Estimates for ideal, clean interfaces

* CrB(021) [Cmcm] on a TaB(010) [Cmcm] substrate: surrogate r2SCAN+rVV10 work of separation 6.2 J/m2
* Nb₅Se₄(110) [I4/m] on a MoO₂(100) [P4₂/mnm] substrate: surrogate r2SCAN+rVV10 work of separation 0.9 J/m2
* W(100) [Im3̄m] on a Ba₅Sb₄(100) [Cmce] substrate: surrogate r2SCAN+rVV10 (remark: this method failed a lab check: work of separation) work of separation 2.2 J/m2
* CuAlSe₂(101) [I4̄2d] on a Sr₂ZnN₂(001) [I4/mmm] substrate: surrogate r2SCAN+rVV10 work of separation 0.6 J/m2
* P42/mnm TaO2(100) on Pm-3m LaMg(110): surrogate r2SCAN+rVV10 work of separation 1.7 J/m2
* ZnAs(010) [Pbca] on an ErNiSb(110) [F4̄3m] substrate: surrogate r2SCAN+rVV10 work of separation 1.5 J/m2
* Fe₂B(001) [I4/mcm] on a HfSe₃(001) [P2₁/m] substrate: surrogate r2SCAN+rVV10 (remark: this method failed a lab check: work of separation) work of separation 1.7 J/m2
* SrSiO₃(111̄) [C2/c] on a HfO₂(001) [P4₂/nmc] substrate: surrogate r2SCAN+rVV10 work of separation 1.1 J/m2
* Pnma BeAl2O4(010) on Pm-3m CsHgF3(100): surrogate r2SCAN+rVV10 work of separation 2.3 J/m2
* Pd₃S(110) [Cmcm] on a HfGe₂(010) [Cmcm] substrate: surrogate r2SCAN+rVV10 work of separation 3.3 J/m2
* Fm-3m Pb(110) on F-43m NbFeSb(110): surrogate r2SCAN+rVV10 (remark: this method failed a lab check: work of separation) work of separation 1.7 J/m2
* HoRh(110) [Pm3̄m] on a W₅Si₃(100) [I4/mcm] substrate: surrogate r2SCAN+rVV10 work of separation 2.9 J/m2